RaTi(PO4)2 [C2/m] | ML-r²SCAN | electron effective mass: 2.76 m_e
cubic Pd3Sn(111) on a hexagonal CaAgAs(10-10) substrate | ML-r2SCAN+rVV10 (remark: this method failed a lab check) | separation work: 2.10 J/m^2
RbIO3 [C2/c] | ML-HSE | ion-clamped dielectric constant: 2.91
CuMoO4 (copper molybdenum oxide) [P2/c] | ML-PBEsol+U (remark: without LO-TO splitting) | highest-frequency Γ mode without LO–TO splitting: 861 cm⁻¹